At the ML-r2SCAN and r2SCAN+rVV10 level, K3SbS4 [I-43m] shows an ε$_s$ of 8.3.
At the ML-r2SCAN+U and HSE06 level, Sr7MgW16O48 [C2/m] shows an ε$_s$ of 13.3.
According to an ML model of an optimally tuned hybrid with spin-orbit coupling, orthorhombic BeHgInSe$_3$ [#20] has an estimated VBM–CBM gap of 1.61 eV.
At the ML-r2SCAN with HSE06's shift level, amorphous Hf55Si25Sc20 oxide (remark: a learned potential made the glass; this method failed a lab check) shows an estimated Tauc optical gap of 5.72 eV.
According to ML-r2SCAN and PBEsol+U, monoclinic La$_2$AlP$_3$ [#15] has an ε$_s$ of 27.9.
At the ML-HSE06 level, the (110) facet of monoclinic Na$_3$Cr$_2$PuS$_6$ [#12] (from the bulk band edges) shows an E$_{vac}$ − E$_{VBM}$ of 4.96 eV.
At the ML-r2SCAN+rVV10 level, hexagonal Na$_8$TaNb$_7$S$_{16}$ [#194] shows a compression modulus of 82 GPa.
According to ML-r2SCAN, a dilute Cu solute in Mo [Im-3m] has an enthalpy of dissolution of the solute from its elemental form of 1.12 eV.